Estimated by a model fitted to DFT

- 4H-SiC (space group P63mc), F on C's site next to Mg on Si's site: ML-DFT-HSE06 binding energy (positive if they attract) (F_C(+1) + Mg_Si(-2) → F_C–Mg_Si(-1)) 2.83 eV
- 2H-WS2 (space group P63/mmc), Ba on W's site next to a vacancy of W: ML-predicted DFT-HSE06 binding energy (positive if they attract) (between neutral defects) 3.16 eV
- alpha-Al2O3, complex formed by nickel replacing aluminum and yttrium replacing aluminum: ML-estimated DFT-HSE06 binding energy (positive if they attract) (between neutral defects) 0.23 eV
- h-BN (space group P63/mmc), complex formed by fluorine replacing nitrogen and antimony replacing boron: ML-predicted DFT-HSE06 (remark: shallow levels aren't counted) transition level above valence band (+1/0) 2.72 eV
- monoclinic HfO2 (space group P21/c), interstitial Cu next to interstitial H: ML-predicted DFT-HSE06 (remark: shallow levels aren't counted) transition level above valence band (+2/0) 3.64 eV
- 2H-AlN, complex formed by niobium replacing aluminum and the nitrogen self-interstitial: ML-estimated DFT-HSE06 binding energy (positive if they attract) (between neutral defects) 3.07 eV
- ordered ferroelectric HfO4Zr, interstitial iron (Fe_i) diffusion, 2+ charge state: ML-predicted DFT-r2SCAN migration barrier 2.34 eV
- fluorite CaF2, complex formed by carbon replacing fluorine and magnesium replacing calcium: ML-DFT-HSE06 binding energy (positive if they attract) (C_F(-1) + Mg_Ca(0) → C_F–Mg_Ca(-1)) 0.68 eV
- rutile GeO2 (space group P42/mnm), Li on Ge's site next to Ta on Ge's site: estimated DFT-HSE06 binding energy (positive if they attract) (Li_Ge(-3) + Ta_Ge(+1) → Li_Ge–Ta_Ge(-2)) 1.7 eV
- rhombohedral LiO3Ta, interstitial scandium (Sc_i) diffusion, 1+ charge state: ML-DFT-r2SCAN migration barrier 1.54 eV
- monoclinic O2Zr, complex formed by tantalum replacing zirconium and interstitial nickel: estimated DFT-HSE06 binding energy (positive if they attract) (between neutral defects) 0.34 eV
- zinc-blende TeZn, complex formed by titanium replacing zinc and interstitial chlorine: estimated DFT-HSE06 binding energy (positive if they attract) (Ti_Zn(+1) + Cl_i(-1) → Ti_Zn–Cl_i(0)) 0.66 eV
- molybdenite (MoS2) (space group P63/mmc), complex formed by germanium replacing molybdenum and titanium replacing molybdenum: ML-predicted DFT-HSE06 (remark: shallow levels aren't counted) transition level below conduction band (0/-1) 1.38 eV
- Si-I, complex formed by substitutional nitrogen and interstitial lithium: ML-DFT-HSE06 (remark: shallow levels aren't counted) transition level above valence band (+1/0) 0.01 eV
- Si2N2O (space group Cmc21), interstitial Cr next to interstitial Ni: surrogate DFT-HSE06 binding energy (positive if they attract) (Cr_i(-1) + Ni_i(-1) → Cr_i–Ni_i(-2)) 0.87 eV
- LaAlO3 (space group R-3c), S migration by the interstitial mechanism, rhombohedral, charge -2: ML-estimated DFT-r2SCAN migration barrier 1.3 eV